# Learned estimates of DFT results for real and hypothetical materials (not first-principles results)

Task: estimate the ML-r2SCAN meta-GGA result for Mn5Rh6Al in Immm.
Answer: highest plasma frequency 3.7 eV

Q: What does ML-r2SCAN meta-GGA give for MnCoSi in P-62m?
A: The highest plasma frequency is 4.0 eV.